# Neural-network predictions

Compound & Space group & Case & Theory & Remark & Result \\
\hline
TiGe2/AlP (110) metal-semiconductor junction & - & - & ML-r2SCAN & - & interfacial energy γ 1.1 J/m^2 \\
BL TaNi2S2 & - & - & ML-r2SCAN+rVV10 & this method failed a lab check & work of separation W_sep 0.38 J/m^2 \\
orthorhombic Ag2BaSnSe4 (100)/cubic SrO (100) junction & - & - & ML-r2SCAN+rVV10 with HSE06 band edges & - & hole barrier from Ag2BaSnSe4 into SrO 0.8 eV \\
InAlN (In content 31.25%)/AlN interface (substrate: GaN(0001)) & - & - & ML-HSE06+SOC & this method failed a lab check & electron barrier from In0.3125Al0.6875N into AlN 1.6 eV \\
CaCl2 & Cmmm & - & ML-r2SCAN, quasi-harmonic to first order & - & r2SCAN-calculated average linear thermal expansivity at room temperature 21 ×10⁻⁶ K⁻¹ \\
Ca2Zn4AlSi3 & P-4m2 & - & ML-r2SCAN & - & compression modulus 75 GPa \\
BL Nb2Se3 & - & - & ML-r2SCAN+rVV10 & this method failed a lab check & work of separation W_sep 0.37 J/m^2 \\
film of cubic SrTiO3 (110) on cubic ZnGa2O4 (111) & - & - & ML-r2SCAN+rVV10 & this method failed a lab check & W_sep 1.8 J/m^2 \\
K2MgNp2Se6 & No. 12 & at 300 K & ML-r2SCAN+rVV10 & - & κ_L (isotopically pure) 1.8 W/m-K \\
CaF2-type NiSi2 (111) contact to cubic ScPtSb (110) & - & - & ML-r2SCAN+rVV10 with HSE06 band edges & this method failed a lab check & n-type Schottky barrier 0.8 eV \\
LaPd3/β-Ga2O3 (001) metal-semiconductor junction & - & - & ML-r2SCAN & - & interfacial energy γ -0.5 J/m^2 \\
Ru5Ni2Sb & I4/mcm & - & ML-r2SCAN & - & formation energy from the elements 0.1 eV atom⁻¹ \\
La3BiO3 & No. 12 & neutral missing La atom, La-rich & ML-r2SCAN & - & E_f 3.3 eV \\
BL NbTe4I & - & - & ML-r2SCAN+rVV10 & this method failed a lab check & work of separation W_sep 0.28 J/m^2 \\
La2FeN4 (130) & No. 72 & - & ML-r2SCAN & - & surface energy γ 0.9 J/m^2 \\
Sr2ScSbO6 & No. 2 & - & ML-HSE06 with spin-orbit coupling where it matters, over all directions & - & average electron effective mass 0.6 m0 \\